Machine-learning estimates, not calculations

estimated hybrid DFT (HSE06) run on baddeleyite-type hafnium(IV) oxide, defect pair of substitutional Nb on the Hf site and substitutional Ta on the Hf site (Nb(Hf)–Ta(Hf)) finished: binding energy (positive if they attract) (Nb_Hf(-1) + Ta_Hf(-1) → Nb_Hf–Ta_Hf(-2)) = -0.07 eV
estimated hybrid DFT (HSE06) run on 4H-SiC [P63mc], Be on Si's site next to interstitial Na finished: binding energy (positive if they attract) (between neutral defects) = 3.91 eV